crystal	theory	remark	ideal work of separation (W$_{sep}$) [J/m2]
Pb(001) on LaOCl(001) (matlockite structure)	ML-r²SCAN+rVV10	this method failed a lab check	0.25
TiAl (101)–ZrSiO$_4$ (101) interface	ML-r²SCAN+rVV10	this method failed a lab check	1.59
Os (0001)–ScPO$_4$ (100) interface	ML-r²SCAN+rVV10	this method failed a lab check	0.86
Pd (111)–Pd$_2$Si (10−11) interface	ML-r²SCAN+rVV10	this method failed a lab check	3.25
Ni (111)–YOF (0001) interface	ML-r²SCAN+rVV10	this method failed a lab check	0.55
Cd (0001)–CaZrO$_3$ (001) interface	ML-r²SCAN+rVV10	this method failed a lab check	0.62
RuAl (110)–BaWO$_4$ (001) interface	ML-r²SCAN+rVV10	this method failed a lab check	0.80
Ta (110)–corundum-structured Ga$_2$O$_3$ (0001) interface	ML-r²SCAN+rVV10	this method failed a lab check	2.29
La (111)–ZrO2-terminated BaZrO$_3$ (001) interface	ML-r²SCAN+rVV10	this method failed a lab check	1.54
Ca (001)–LaInO$_3$ (100) interface	ML-r²SCAN+rVV10	this method failed a lab check	2.28
Os (0001)–BaO-terminated BaTiO$_3$ (001) interface	ML-r²SCAN+rVV10	this method failed a lab check	0.70
Hf (0001)–anatase-structured TiO$_2$ (001) interface	ML-r²SCAN+rVV10	this method failed a lab check	3.05
Pt (111)–Ta-terminated TaB$_2$ (0001) interface	ML-r²SCAN+rVV10	this method failed a lab check	6.12
Na (110)–La-terminated La$_2$SiO$_5$ (010) interface	ML-r²SCAN+rVV10	this method failed a lab check	0.57
CuAu (101)–MgWO$_4$ (010) interface	ML-r²SCAN+rVV10	this method failed a lab check	0.59
AgMg (110)–CaZrO$_3$ (001) interface	ML-r²SCAN+rVV10	this method failed a lab check	1.15
NiAl (110)–MoN (10−10) interface	ML-r²SCAN+rVV10	this method failed a lab check	2.35
Li (110)–Sc-terminated ScB$_2$ (11−21) interface	ML-r²SCAN+rVV10	this method failed a lab check	1.52
Al$_3$Sc (111)–BP (110) interface	ML-r²SCAN+rVV10	this method failed a lab check	2.10
Ni (001)–MoC (10−11) interface	ML-r²SCAN+rVV10	this method failed a lab check	4.34
Al (001)–YAlO$_3$ (001) interface	ML-r²SCAN+rVV10	this method failed a lab check	1.37
Cr (110)–Ti-terminated Ti$_3$SiC$_2$ (0001) interface	ML-r²SCAN+rVV10	this method failed a lab check	4.45
CoAl(110) on RhSi(001) (FeSi structure)	ML-r²SCAN+rVV10	this method failed a lab check	3.30
Bi (0001)–GaPO$_4$ (01−12) interface	ML-r²SCAN+rVV10	this method failed a lab check	0.32